Q: What does ML-r²SCAN give for monoclinic cadmium pyroarsenate (space group C2/m, monoclinic) (at T = 300 K)?
A: The specific-heat-weighted anharmonic phonon linewidth in percent of frequency is 4.49.

Task: estimate the ML-r2SCAN+U result for trigonal Ba3 Mn1 O9 Ru2 (space group P-3m1, trigonal) (at T = 300 K).
Answer: specific-heat-weighted anharmonic phonon linewidth in percent of frequency 2.23

Q: What does ML-r2SCAN+rVV10 give for Ca3O2Se (space group P-3m1) (at 300 K)?
A: The specific-heat-weighted anharmonic phonon linewidth in percent of frequency is 1.57.

Q: What does ML-r2SCAN+U give for rhombohedral Co1 La2 O6 Zr1 (space group R3, rhombohedral) (at T = 300 K)?
A: The specific-heat-weighted anharmonic phonon linewidth in percent of frequency is 4.01.